Machine-learning estimates, not calculations

crystal  case  theory  remark  result
4H-SiC  As on C's site next to a vacancy of Si  ML-HSE06  shallow levels aren't counted  transition level above valence band (-1/-2) 2.49 eV
monoclinic HfO2  complex of fluorine on the oxygen site and an extra, interstitial cobalt atom  surrogate HSE06  shallow levels aren't counted  transition level above valence band (+4/+3) 1.06 eV
bulk 2H-WSe2  P on Se's site next to interstitial Mn  ML-estimated HSE06  shallow levels aren't counted  energy of the +2/+1 transition above the valence band top 0.64 eV
bixbyite In2O3  Li substituting for In beside La replacing an In atom  ML-estimated HSE06  shallow levels aren't counted  position of the 0/-1 level above the VBM 1.23 eV